Estimated by a model fitted to DFT

cubic ScPt(111) deposited on cubic aluminum(100) / estimated r2SCAN+rVV10 / work of separation 3.06 J/m²
tetragonal tantalum phosphide (001) deposited on cubic ScNi2(100) / estimated r2SCAN+rVV10 / work of separation 4.87 J/m²
CuPd(110)/yttrium orthoaluminate (001) / estimated r2SCAN+rVV10 (remark: this method failed a lab check: a work of adhesion's change between two substrates) / work of separation 1.47 J/m²
hexagonal niobium digermanide (10-10) deposited on cubic Co2MnGa(110) / estimated r2SCAN+rVV10 / work of separation 3.23 J/m²
orthorhombic IrGe(001) deposited on orthorhombic Ge2ON2(110) / estimated r2SCAN+rVV10 (remark: this method failed a lab check: work of separation) / work of separation 2.25 J/m²
R-3m NiCl2(0001) on Fm-3m Rb2SnCl6(111) / estimated r2SCAN+rVV10 / work of separation 0.23 J/m²
Fd-3m HfW2(111) on Pm-3m TiRu(110) / estimated r2SCAN+rVV10 / work of separation 5.21 J/m²
hexagonal niobium nitride (10-11) deposited on trigonal Zr5Te6(10-11) / estimated r2SCAN+rVV10 / work of separation 1.95 J/m²
P63/mmc C(0001) on Fm-3m NbN(100) / estimated r2SCAN+rVV10 / work of separation 0.6 J/m²
cubic gold(110) deposited on cubic neodymium antimonide (100) / estimated r2SCAN+rVV10 / work of separation 1.73 J/m²
hexagonal tungsten carbide (10-11) deposited on hexagonal Zr5Al3C(10-10) / estimated r2SCAN+rVV10 / work of separation 3.99 J/m²
rhombohedral bismuth(0001) deposited on tetragonal Sr3Ti2O7(001) / estimated r2SCAN+rVV10 (remark: this method failed a lab check: work of separation) / work of separation 0.37 J/m²
trigonal Cs2PtC2(10-10) deposited on orthorhombic tantalum(V) nitride (110) / estimated r2SCAN+rVV10 / work of separation 0.82 J/m²
cubic tantalum(100) deposited on tetragonal terbium vanadate (110) / estimated r2SCAN+rVV10 (remark: this method failed a lab check: work of separation) / work of separation 2.45 J/m²
Ba(110) on CoSi(110) (FeSi structure) / estimated r2SCAN+rVV10 (remark: this method has passed no lab check, and failed one on pairs that react) / work of separation 2.17 J/m²
Bi(0001) on GeO2(101) (rutile structure) / estimated r2SCAN+rVV10 (remark: this method failed a lab check: a work of adhesion's change between two substrates) / work of separation 0.48 J/m²
orthorhombic titanium monoboride (001) deposited on tetragonal tungsten monoboride (001) / estimated r2SCAN+rVV10 / work of separation 5.37 J/m²
P4/mmm MnPt(110) on P21/c Pt5Se4(001) / estimated r2SCAN+rVV10 / work of separation 2.2 J/m²
Fm-3m RbF(100) on P4/nmm BaHCl(001) / estimated r2SCAN+rVV10 / work of separation 0.22 J/m²
cubic K3OI(100) deposited on monoclinic bismuth vanadate (010) / estimated r2SCAN+rVV10 / work of separation 1.63 J/m²
hexagonal V2GaC(0001) deposited on hexagonal silicon nitride (10-10) / estimated r2SCAN+rVV10 (remark: this method failed a lab check: work of separation) / work of separation 4.14 J/m²
I-42d AgGaS2(101) on F-43m NbRuSb(110) / estimated r2SCAN+rVV10 / work of separation 1.71 J/m²
tetragonal Ti4O5(100) deposited on tetragonal yttrium disilicide (001) / estimated r2SCAN+rVV10 / work of separation 2.11 J/m²
aluminum(111)/potassium chloride (110) / estimated r2SCAN+rVV10 (remark: this method failed a lab check: a work of adhesion's change between two substrates) / work of separation 0.37 J/m²
P4/mmm FeNi(101) on Fm-3m Cu(100) / estimated r2SCAN+rVV10 / work of separation 3.62 J/m²
tetragonal pentamolybdenum trisilicide (110) deposited on monoclinic Pt3Si(110) / estimated r2SCAN+rVV10 / work of separation 4.12 J/m²
cubic scandium trialuminide (100) deposited on orthorhombic LaRh(010) / estimated r2SCAN+rVV10 / work of separation 3 J/m²
cubic Mo3Ge(100) deposited on tetragonal Rb2CaH4(001) / estimated r2SCAN+rVV10 (remark: this method failed a lab check: work of separation) / work of separation 0.89 J/m²
cubic lead sulfide (110) deposited on tetragonal actinium oxychloride (001) / estimated r2SCAN+rVV10 / work of separation 0.28 J/m²
Pmn21 WTe2(001) on Cmcm Y3Ge4(001) / estimated r2SCAN+rVV10 / work of separation 0.82 J/m²
hexagonal ZrNi3(10-10) deposited on hexagonal PtSb(10-10) / estimated r2SCAN+rVV10 / work of separation 2.49 J/m²
tetragonal germanium dioxide (100) deposited on cubic strontium oxide (100) / estimated r2SCAN+rVV10 / work of separation 0.66 J/m²